Learned estimates of DFT results for real and hypothetical materials

With ML-RPBE, we obtain for LaPd₂Al(001) surface (Pnma, No. 62) a RPBE-calculated adsorption energy E_ads for CH₃ of 0.60 eV.
With ML-r²SCAN+rVV10, we obtain for C₁₀H₁₆N₆O₄S (P-1, No. 2) an effective mass (holes) of 12.0 m0.
With ML-r²SCAN+rVV10 with HSE06 band edges, we obtain for a fcc Au(111) contact on orthorhombic CaCl₂(010) (remark: this method failed a lab check) an n-type Schottky barrier height of 3.72 eV.
With ML-r²SCAN, we obtain for RhNbO₄ (I4₁md, No. 109) (temperature: 300) an isotropic average of the lattice thermal conductivity tensor at 300 K without isotopic disorder (phonon Boltzmann equation, r2SCAN meta-GGA) of 10.8 W/(m K).
With ML-r²SCAN+rVV10, we obtain for H₂IO₄ (P2, No. 3) an E_form of -0.60 eV/atom.
With ML-r²SCAN, we obtain for Hf₀.₇₅P₀.₁₆Si₀.₀₉OxNy glass (N/(N+O) = 0.5) (remark: a learned potential made the glass) a static dielectric constant ε_0 of 19.5.
Calculations on the (11-3) surface of Ca5Cr2N7 (P-1) with ML-r²SCAN+rVV10 yield an ionisation energy of 2.66 eV.
Calculations on the junction between Al₀.₃₁₂₅Ga₀.₆₈₇₅As₀.₃₁₂₅Sb₀.₆₈₇₅ and AlAs₀.₁₂₅Sb₀.₈₇₅, (001) orientation, at the in-plane lattice constant of InAs with ML-HSE06 + SOC (remark: this method failed a lab check) yield a CBM of AlAs₀.₁₂₅Sb₀.₈₇₅ relative to Al₀.₃₁₂₅Ga₀.₆₈₇₅As₀.₃₁₂₅Sb₀.₆₈₇₅ of 0.42 eV.